Machine-learning estimates, not calculations

## I-42m V3S(100) on Pa-3 PdSb2(100)
estimated r²SCAN+rVV10 results
work of separation: 2.26 J/m²

## Sr(111)/Mg-ended MgB<sub>2</sub>(0001) interface
estimated r²SCAN+rVV10 results
remark: this method has passed no lab check, and failed one on pairs that react
work of separation: 1.12 J/m²

## mullite-type Bi<sub>2</sub>Al<sub>4</sub>O<sub>9</sub>(100)/cubic Cu<sub>3</sub>NbSe<sub>4</sub>(110) stack
estimated r²SCAN+rVV10 results
work of separation: 1.25 J/m²

## tetragonal ZnGeAs<sub>2</sub>(110)/trirutile MgSb<sub>2</sub>O<sub>6</sub>(001) stack
estimated r²SCAN+rVV10 results
work of separation: 1.32 J/m²

## Pm-3n Nb3Te(110) on P63mc AlN(10-10)
estimated r²SCAN+rVV10 results
remark: this method failed a lab check: work of separation
work of separation: 2.73 J/m²

## tetragonal Pt<sub>3</sub>Ge(112)/cubic NiAl(110) stack
estimated r²SCAN+rVV10 results
work of separation: 3.47 J/m²

## orthorhombic HfTe<sub>5</sub>(010)/tetragonal TiAl<sub>3</sub>(101) stack
estimated r²SCAN+rVV10 results
work of separation: 1.14 J/m²

## body-centered cubic Mo(110)/loellingite FeAs<sub>2</sub>(001) stack
estimated r²SCAN+rVV10 results
remark: this method failed a lab check: work of separation
work of separation: 3.74 J/m²

## chalcopyrite MgGeP<sub>2</sub>(110)/cubic Na<sub>2</sub>S(111) stack
estimated r²SCAN+rVV10 results
work of separation: 0.38 J/m²

## trigonal Ge<sub>2</sub>Sb<sub>2</sub>Te<sub>5</sub>(0001)/hexagonal Li<sub>3</sub>P(0001) stack
estimated r²SCAN+rVV10 results
work of separation: 0.52 J/m²

## orthorhombic YSi(001)/tetragonal Hf<sub>3</sub>Te<sub>2</sub>(001) stack
estimated r²SCAN+rVV10 results
work of separation: 0.8 J/m²

## β-Co(100)/triclinic Mg<sub>2</sub>V<sub>2</sub>O<sub>7</sub>(010) stack
estimated r²SCAN+rVV10 results
remark: this method failed a lab check: work of separation
work of separation: 1.57 J/m²

## cubic YP(100)/hexagonal MoC(11-20) stack
estimated r²SCAN+rVV10 results
work of separation: 2.08 J/m²

## cubic SrF<sub>2</sub>(111)/orthorhombic Ag<sub>2</sub>BaSnS<sub>4</sub>(010) stack
estimated r²SCAN+rVV10 results
work of separation: 0.31 J/m²

## hexagonal Tb(0001)/orthorhombic Sr<sub>2</sub>PdO<sub>3</sub>(001) stack
estimated r²SCAN+rVV10 results
remark: this method failed a lab check: work of separation
work of separation: 1.86 J/m²

## cubic Nb<sub>3</sub>Ge(100)/tetragonal WSi<sub>2</sub>(001) stack
estimated r²SCAN+rVV10 results
work of separation: 4.07 J/m²

## 2H delafossite AgAlO<sub>2</sub>(10-10)/tetragonal MgH<sub>2</sub>(110) stack
estimated r²SCAN+rVV10 results
work of separation: 1.42 J/m²

## cubic Fe<sub>4</sub>N(100)/cubic RuS<sub>2</sub>(100) stack
estimated r²SCAN+rVV10 results
remark: this method failed a lab check: work of separation
work of separation: 3.34 J/m²

## tetragonal Pt<sub>3</sub>Ge(211)/cubic ZnS(110) stack
estimated r²SCAN+rVV10 results
remark: this method failed a lab check: work of separation
work of separation: 1.28 J/m²

## Pb(001)/VB(101) interface
estimated r²SCAN+rVV10 results
remark: this method has passed no lab check, and failed one on pairs that react
work of separation: 1.69 J/m²

## hexagonal WC(11-20)/t-HfO<sub>2</sub>(100) stack
estimated r²SCAN+rVV10 results
remark: this method failed a lab check: work of separation
work of separation: 2.53 J/m²

## P-3m1 Ag2F(10-10) on P4/nmm NdOCl(001)
estimated r²SCAN+rVV10 results
remark: this method failed a lab check: work of separation
work of separation: 0.8 J/m²

## P4/nmm InBi(001) on Fm-3m TiN(100)
estimated r²SCAN+rVV10 results
work of separation: 0.7 J/m²

## L12 PaIr<sub>3</sub>(110)/orthorhombic ScGe<sub>2</sub>(010) stack
estimated r²SCAN+rVV10 results
work of separation: 4.74 J/m²